A fitted model's guesses for known or invented materials (not first-principles results).

When NbOF3 [P-1] is calculated with ML-HSE, the estimated direct band gap is 5.8 eV.